Crystal & Space group & Theory & Result \\
\hline
Zr$_{3}$Ga$_{4}$Zn$_{2}$ intermetallic & No. 66 & ML-r2SCAN+rVV10, quasi-harmonic to first order & r2SCAN-calculated average linear thermal expansivity at T = 300 K 11 10⁻⁶/K \\
HgCN$_{2}$ & No. 122 & ML-r2SCAN, quasi-harmonic to first order & r2SCAN-calculated average linear thermal expansivity at T = 300 K 8 10⁻⁶/K \\
sodium chromium gallium oxide (Na$_{4}$CrGaO$_{6}$) & No. 81 & ML-r²SCAN & orientation-averaged linear expansion coefficient α(300 K) 18 10⁻⁶/K \\
KMgPO4 & P3 & ML-r²SCAN & orientation-averaged linear expansion coefficient α(300 K) 13 10⁻⁶/K \\
lanthanum yttrium tin oxide (La$_{9}$Y$_{3}$SnO$_{10}$) & No. 1 & ML-r²SCAN & orientation-averaged linear expansion coefficient α(300 K) 9 10⁻⁶/K \\
NiRuSbO6 & Cmmm & ML-r²SCAN & orientation-averaged linear expansion coefficient α(300 K) 5 10⁻⁶/K \\
YbThGe$_{2}$O$_{7}$ & No. 5 & ML-r²SCAN & orientation-averaged linear expansion coefficient α(300 K) 5 10⁻⁶/K \\
Sm$_{2}$Ge$_{2}$As & No. 15 & ML-r2SCAN, quasi-harmonic to first order & r2SCAN-calculated average linear thermal expansivity at T = 300 K 12 10⁻⁶/K \\